* La4Rh3 on Cd2SeTe(110): ML-r2SCAN with HSE06 band edges (remark: this method failed a lab check) electron Schottky barrier -0.36 eV
* tetragonal C5H4NI in P4/mbm: ML-r²SCAN εs 4.67
* K2Co(H2Sb2O7)2·2H2O in P-1, at 300 K: ML-r2SCAN+U κ_lat without phonon-isotope scattering 2.46 W/mK
* rhombohedral Br2Ca in R-3m, (01-18)-oriented surface: ML-r2SCAN+U+rVV10 E_vac − E_VBM 7.18 eV
* orthorhombic Ag2Al9C3 in Immm: ML-r²SCAN shear modulus of elasticity 77 GPa
* cubic Os3Sc in Pm-3m, (111)-oriented surface: ML-r²SCAN ΔE_H* (r2SCAN) -0.93 eV
* Y4Bi2AsS in P2/m, (10-1) surface: ML-RPBE RPBE-calculated hydrogen adsorption energy ΔE_H* 0.40 eV
* LiAl4AgTe7 in C2: ML-HSE06 estimated VBM–CBM gap 2.43 eV